Estimates, from a fitted model

Columns: ML-estimated refractive index; ML-estimated formation enthalpy [eV/atom]
SrH4S0.25Te0.75O6: 1.63, -1.61
Gd4Ge3S6O6: 2.24, -2.28
Ca0.63Eu1.37CoO4: 2.28, -2.72
Au₂Y₄O₉: 2.17, -2.78
MgLuGeO₄: 1.85, -3.00
EuNaGe₂O₆: 1.79, -2.44
Sb₂GeO₆ [#162]: 2.11, -1.65
FeKSCl₂O₄: 1.70, -1.67
DyH₇N₂O₂: 1.62, -1.07
Tl₂NiSO₅: 1.95, -1.29
Pr₂Sr₂O₅: 2.01, -3.40
YZnSi₄N₇: 2.18, -1.31
diammonium hexachloropalladate ((NH₄)₂PdCl₆): 1.77, -0.63
Mg₀.₉Zn₀.₁Y₂Se₄: 2.42, -1.92
IrO0.2S1.8: 4.14, -0.49
Pb₀.₃₃₁₂Ba₀.₂₂₀₈Cd₀.₂₇₃Sr₀.₁₇₅F₂: 1.61, -3.07
CsYW2O8 [P2/c]: 2.04, -2.72
K₀.₃Ag₀.₇I: 2.02, -0.72
Pb0.95Co0.05F2: 1.80, -2.35
Fe₀.₅₆Eu₀.₁₄Ca₀.₂Mn₀.₁O₂H₂ [#164]: 1.78, -1.53
SrCa₂Ge₂O₇ [#113]: 1.71, -2.78
Al₂SiO₄.₀₉F₁.₈₈H₀.₁₂: 1.59, -3.50
Rb₂HgI₄H₄O₂: 1.83, -0.98
CsH₆ClO₇: 1.44, -0.83